Estimates, from a fitted model

ML-estimated volume per atom V₀ [Å³]
TlH2C6S4Br4N1.8O0.2 (Pnma, #62) | 19.95
CuF3Cs0.03Na0.97 | 12.01
TlTe2Cl2O | 27.5
K3FeP3N3O4 | 15.29
KYb6H12O6F19 | 10.86
LiClF4 | 13.95
Cmcm CsAl2Ag3Te5 | 31.7
Er3In0.2Ga4.8O12 | 11.58